README: all listed values are machine-learned estimates of what the stated method would give and should not be cited as calculations or measurements. Some random noise has been added.

Here the relaxed work of separation (cost per unit area of detaching the film, with the impurity on the more favourable face) for an overlayer of Ba(110) on Co2Si-type Ni2Si(100) with Cl impurities at 7.7e14 cm⁻² at the buried interface (remark: this method has passed no lab check, and failed one on pairs that react) is given by surrogate r2SCAN+rVV10 as about 1.9 J/m².
Surrogate HSE06 predicts the binding energy for an extra Cl atom between lattice sites and an extra Mn atom between lattice sites side by side in CdTe (remark: all defects neutral) to be 1.5 eV.
In the surrogate HSE06 description of an interstitial Mn atom attached to a vacancy decorated with two S on adjacent substitutional sites in Ge, the incremental binding energy (separate cluster and interstitial minus the combined complex, all neutral) is 3.2 eV.
Surrogate HSE06 | substitutional Hf on the W site and the Ta_W substitutional defect on neighbouring sites in monolayer WSe2 | pair binding energy (neutral charge states, negative if unbound) | 0.9 eV
The short answer is that the surrogate HSE06 pair binding energy (energy of the isolated neutral defects minus that of the neutral pair) for the Na_Ge substitutional defect as a nearest neighbour of substitutional C on the Ge site in SiGe, ordered as zinc blende (the real alloy is random) is 0.6 eV.
Q: What is the surrogate r2SCAN work of separation for Pd(111) deposited over B impurities at 7.2e14 cm⁻² on baddeleyite-type HfO2(111) (remark: not checked against measurements)? A: about 0.67 J/m².
At the surrogate r2SCAN level, the solute segregation energy (energy with the dopant at its preferred interface site less that with it in the semiconductor) for Sb substituting for Ge sitting between the Li (bcc) film and the Ge(001) surface (remark: an idealized interface) is about -1.4 eV.
Modelling a layer of In(101) on a substrate of Sr-ended SrMoO3(001) (cubic perovskite structure) with H impurities at 6.4e14 cm⁻² sandwiched between them (remark: not checked against measurements) with surrogate r2SCAN, one finds that the work of adhesion (energy per area to part the interface into relaxed surfaces, leaving the impurity where the energy is lower) is 0.39 J/m².
The surrogate r2SCAN result for the segregation energy per dopant atom of the Ta interstitial where Ta2Co (relaxed from COD 1524529) meets Si(001) (remark: an idealized interface) is about -2.5 eV.
At the surrogate r2SCAN level, the segregation energy (dopant energy at the best interface site minus that inside the semiconductor) for the Zr_i defect located at the Si(110)/Mo3Ge (A15) boundary (remark: an idealized interface) is -2.7 eV.
Estimated capture energy (drop in energy on adding one neutral interstitial to the neutral cluster) for the O_i defect added to a cluster of two Sn substituted next to a vacancy in germanium (surrogate HSE06): 1.51 eV.
What does surrogate r2SCAN give for the work of adhesion (energy per area to part the interface into relaxed surfaces, leaving the impurity where the energy is lower) of an interface holding an amount of H equivalent to 3/4 ML between Au(001) and ZrSiO4(101) (zircon structure) (remark: not checked against measurements)? 0.46 J/m².
Evaluating the pair binding strength (energy by which the neutral pair lies below its separate neutral constituents) for the 1NN complex of the N-on-O substitution with substitutional Ni on the Al site in Al2O3 (C2/m) with surrogate HSE06 gives about 1.3 eV.
Surrogate HSE06 puts the pairwise binding energy for interstitial Mo paired with the Zn_i defect at nearest-neighbour distance in zircon, ZrSiO4 (remark: all defects neutral) at 0.3 eV.
If surrogate HSE06 is used for one Ti atom in an interstitial position bound to the vacancy-centred In4V cluster in germanium (remark: all defects neutral), the resulting incremental interstitial binding energy is 1.6 eV.
The pair binding energy (energy of the isolated neutral defects minus that of the neutral pair) that surrogate HSE06 assigns to the 1NN complex of the O vacancy with the La_Mg substitutional defect in rock-salt MgO is 0.5 eV.
